# Machine-learning estimates for known or invented materials (not simulated directly)

* orthorhombic TaSrW in Fmm2: ML-r2SCAN+rVV10 modulus of rigidity 26 GPa
* monoclinic Hf2Mg4Sb3H5Ir4 in C2: ML-r2SCAN modulus of rigidity 53 GPa